{"compound": "AgRhS2", "space_group": "Pnma", "system": "(100) surface", "method": "ML-r2SCAN meta-GGA", "VBM depth below vacuum [eV]": 5.43}
{"compound": "MnCeO3", "space_group": "R-3, No. 148", "system": "(0001) surface plane", "method": "ML-r2SCAN+U", "VBM depth below vacuum [eV]": 4.37}
{"compound": "Ag2CdSiSe2S2", "space_group": "Pc, No. 7", "system": "(010) surface plane", "method": "ML-r2SCAN meta-GGA", "VBM depth below vacuum [eV]": 5.83}
{"compound": "Ce3ZnAlS7", "space_group": "P6_3, No. 173", "system": "(10-11) surface plane", "method": "ML-r2SCAN meta-GGA", "VBM depth below vacuum [eV]": 4.71}
{"compound": "CuSnCl3", "space_group": "R3c, No. 161", "system": "(10-14) surface plane", "method": "ML-r2SCAN+rVV10", "VBM depth below vacuum [eV]": 5.42}
{"compound": "GdNb2O6", "space_group": "P-1, No. 2", "system": "(001) surface plane", "method": "ML-r2SCAN meta-GGA", "VBM depth below vacuum [eV]": 3.85}
{"compound": "Sr3Zr2O7", "space_group": "Cmcm", "system": "(421) surface", "method": "ML-r2SCAN meta-GGA", "VBM depth below vacuum [eV]": 4.74}
{"compound": "As2Te3", "space_group": "R-3m, No. 166", "system": "(0001) surface plane", "method": "ML-r2SCAN+rVV10", "VBM depth below vacuum [eV]": 5.00}
{"compound": "AuGaZrO4", "space_group": "Cm, No. 8", "system": "(100) surface plane", "method": "ML-r2SCAN+U", "VBM depth below vacuum [eV]": 5.78}
{"compound": "SnSbSe2Br", "space_group": "P321, No. 150", "system": "(30-34) surface plane", "method": "ML-r2SCAN+rVV10", "VBM depth below vacuum [eV]": 5.35}
{"compound": "ZrCr14PbO24", "space_group": "R-3", "system": "(0001) surface", "method": "ML-r2SCAN+U", "VBM depth below vacuum [eV]": 4.57}
{"compound": "Er2Pt3S5O", "space_group": "I-4m2, No. 119", "system": "(001) surface plane", "method": "ML-r2SCAN meta-GGA", "remark": "4f levels left out", "VBM depth below vacuum [eV]": 5.59}